{"compound": "SiBCN glass (atomic ratio Si:B:C:N = 63:11:9:17, ρ = 2.429 g/cm³)", "method": "ML-r2SCAN+rVV10", "remark": "a learned potential made the glass; the potential biases the coordination", "mean number of nearest neighbours": 3.7}
{"compound": "Si–Te–Se–S glass (12 at.% Si, 11 at.% Te, 72 at.% Se and 5 at.% S)", "method": "ML-r2SCAN+rVV10", "remark": "a learned potential made the glass", "mean number of nearest neighbours": 2.3}
{"compound": "N:H glass (6 at.% H, ρ = 3.004 g/cm³)", "method": "ML-r2SCAN+rVV10", "remark": "a learned potential made the glass; the potential biases the coordination", "mean number of nearest neighbours": 3.5}
{"compound": "Ni–Si–B glass (27 at.% Ni, 29 at.% Si and 44 at.% B, ρ = 1.751 g/cm³)", "method": "ML-r2SCAN+rVV10", "remark": "a learned potential made the glass; the potential biases the coordination", "mean number of nearest neighbours": 5.7}
{"compound": "Ge–Sb–Te glass (27 at.% Ge, 7 at.% Sb and 66 at.% Te)", "method": "ML-r2SCAN+rVV10", "remark": "a learned potential made the glass", "mean number of nearest neighbours": 2.7}
{"compound": "Sb–B–Te glass (25 at.% Sb, 24 at.% B and 51 at.% Te)", "method": "ML-r2SCAN+rVV10", "remark": "a learned potential made the glass", "mean number of nearest neighbours": 3.1}
{"compound": "Sn–Ge–Si–S glass (11 at.% Sn, 10 at.% Ge, 16 at.% Si and 63 at.% S)", "method": "ML-r2SCAN+rVV10", "remark": "a learned potential made the glass", "mean number of nearest neighbours": 2.7}
{"compound": "In–Ge–Te–Se glass (6 at.% In, 10 at.% Ge, 25 at.% Te and 59 at.% Se)", "method": "ML-r2SCAN+rVV10", "remark": "a learned potential made the glass", "mean number of nearest neighbours": 2.5}
{"compound": "amorphous W56Ti34Zn10", "method": "ML-r2SCAN", "remark": "a learned potential made the glass", "mean number of nearest neighbours": 12.7}
{"compound": "La–N–H glass (60 at.% La, 34 at.% N and 6 at.% H, ρ = 2.243 g/cm³)", "method": "ML-r2SCAN+rVV10", "remark": "a learned potential made the glass; the potential biases the coordination", "mean number of nearest neighbours": 6.5}
{"compound": "glassy Fe–Ni–Al–C (55 at.% Fe, 29 at.% Ni, 9 at.% Al and 7 at.% C)", "method": "ML-r2SCAN", "remark": "a learned potential made the glass", "mean number of nearest neighbours": 12.2}
{"compound": "glassy Mo–Al–B (78 at.% Mo, 12 at.% Al and 10 at.% B)", "method": "ML-r2SCAN", "remark": "a learned potential made the glass", "mean number of nearest neighbours": 12.5}
{"compound": "glassy Al–Fe–Zn–B (56 at.% Al, 24 at.% Fe, 5 at.% Zn and 15 at.% B)", "method": "ML-r2SCAN", "remark": "a learned potential made the glass", "mean number of nearest neighbours": 11.2}
{"compound": "Co–Hf–B–P glass (49 at.% Co, 8 at.% Hf, 27 at.% B and 16 at.% P)", "method": "ML-r2SCAN", "remark": "a learned potential made the glass", "mean number of nearest neighbours": 10.8}
{"compound": "amorphous C27H41Na17Mo15 at 3.534 g/cm³", "method": "ML-r2SCAN+rVV10", "remark": "a learned potential made the glass; the potential biases the coordination", "mean number of nearest neighbours": 4.9}
{"compound": "Si–As–Te–S glass (9 at.% Si, 14 at.% As, 55 at.% Te and 22 at.% S)", "method": "ML-r2SCAN+rVV10", "remark": "a learned potential made the glass", "mean number of nearest neighbours": 2.4}